# ML estimates for possibly hypothetical materials

Zr6Li2Ag (space group Immm) | ML-r2SCAN meta-GGA | v_F,rms 2.09 ×10⁵ m/s
Nb2WSi2 (space group Immm) | ML-r2SCAN meta-GGA | v_F,rms 4.51 ×10⁵ m/s
Pa3Ir2Zn3 (space group P-62m) | ML-r2SCAN meta-GGA | v_F,rms 2.59 ×10⁵ m/s
SrLaCu3Sn2 (space group P-3m1) | ML-r2SCAN meta-GGA | v_F,rms 5.01 ×10⁵ m/s